Estimated by a model fitted to DFT

formula  space group  system  functional  remark  result
α-Al2O3  R-3c  nearest-neighbor pair of a S_O substitution and B substituting for Al  surrogate HSE06  shallow levels aren't counted  transition level above valence band (+2/0) 1.92 eV
diamond  -  first-neighbour pair formed by the Mg-on-C substitution and interstitial F  ML-HSE06  shallow levels aren't counted  transition level above valence band (0/-1) 1.85 eV
β-Ga2O3  -  C_O substitution next to a Ge atom occupying a Ga site  ML-HSE06  shallow levels aren't counted  0/-1 thermodynamic level (from VBM) 3.26 eV
Si-I  -  N_i-Ni_i pair  estimated HSE06  shallow levels aren't counted  transition level above valence band (+1/0) 0.5 eV
monoclinic HfO2  P21/c  extra, interstitial carbon atom next to interstitial hydrogen  surrogate HSE06  shallow levels aren't counted  ε(-1/-3) above the valence band maximum 4.79 eV
wurtzite GaN  P63mc  Cu_i defect adjacent to Cd occupying one Ga site  ML-predicted HSE06  shallow levels aren't counted  transition level above valence band (+1/0) 1.15 eV
α-quartz SiO2  -  first-neighbour pair formed by S substituting for O and the Be-on-Si substitution  ML-HSE06  shallow levels aren't counted  location of ε(0/-1) above the valence band edge 3.97 eV
HfZrO4  Pc  Sb_Zr-H_i pair, an ordered alloy  ML-estimated HSE06  shallow levels aren't counted  location of ε(+2/0) above the valence band edge 3.65 eV
zinc-blende GaAs  F-43m  substitutional B on the Ga sublattice next to Na substituting for Ga  ML-predicted HSE06  shallow levels aren't counted  ε(-1/-2) referenced to the valence band edge 0.42 eV
cubic BN  -  Ca_B-O_N complex  ML-HSE06  shallow levels aren't counted  +1/0 ionization level above the VBM 0.45 eV
monoclinic ZrO2  -  one Ga atom in place of a host Zr atom in the first coordination shell of Si occupying one O site  estimated HSE06  shallow levels aren't counted  +3/+1 thermodynamic level (from VBM) 3.09 eV
β-Si3N4  -  C on Si's site next to Zn on Si's site  estimated HSE06  shallow levels aren't counted  ε(-2/-4) above the valence band maximum 5.06 eV
cubic Y2O3  Ia-3  nearest-neighbour pair of one Hf atom in place of a host Y atom and Cd occupying one Y site  ML-HSE06  shallow levels aren't counted  thermodynamic charge transition level (+1/0) from the valence band 0.76 eV
hexagonal La2O3  -  Fe_La-In_La complex  ML-predicted HSE06  shallow levels aren't counted  ε(0/-1) referenced to the valence band edge 2.74 eV
rhombohedral LaAlO3  -  Ge on Al's site next to Mo on Al's site  ML-predicted HSE06  shallow levels aren't counted  ε(+4/+3) above the valence band maximum 2.22 eV
3C-SiC  -  Fe on C's site next to Li on Si's site  surrogate HSE06  shallow levels aren't counted  -1/-2 thermodynamic level (from VBM) 2.22 eV